| Crystal | Symmetry | Theory | Mean electron effective mass [m_e] |
|---|---|---|---|
| BaPd(SO4)2 | C2/m | ML-r2SCAN meta-GGA | 4.4 |